Calculated results with some random noise added

alpha-quartz SiO2 [P3221], Ga on Si's site next to Sn on Si's site by approximate HSE06 hybrid DFT (remark: the host may rearrange around Ga_Si–Sn_Si(+1)) -> E_bind for Ga_Si^{•} + Sn_Si^{×} → (Ga_Si–Sn_Si)^{•} (positive if bound) 0.17 eV
ordered Hf0.5Zr0.5O2 [Pc], Sr on the Hf site adjacent to Ga on the Hf site, chemically ordered alloy by approximate HSE06 hybrid DFT -> E_bind for Ga_Hf′ + Sr_Hf′′ → (Ga_Hf–Sr_Hf)′′′ (positive if bound) 0.24 eV
m-hafnium oxide, C on the O site adjacent to C on the O site by approximate HSE06 hybrid DFT (remark: a level of C_O–C_O may be missing) -> ε(2+/+) − E_v 4.03 eV
diamond cubic Si [Fd-3m], Ge on Si's site next to Te on Si's site by approximate HSE06 hybrid DFT -> E_bind for Fermi energy at the valence band edge (positive if bound) 0.07 eV
anatase titanium dioxide, Pd_i diffusion, charge state +2 by approximate r2SCAN meta-GGA -> three-dimensional migration energy 1.08 eV
HfSiO4 [I41/amd], N on O's site by approximate HSE06 hybrid DFT -> ε(+/0) − E_v 1.18 eV
wurtzite aluminum nitride [P6_3mc], Si on the Al site adjacent to B on the Al site by approximate HSE06 hybrid DFT -> E_bind for B_Al^{×} + Si_Al^{•} + e⁻ → (B_Al–Si_Al)^{×} (positive if bound) -0.02 eV
zinc-blende AlAs [F-43m], Be on Al's site next to a vacancy of Al by approximate HSE06 hybrid DFT (remark: Be_Al–v_Al can rearrange into a lower defect) -> ε(2-/3-) − E_v 0.73 eV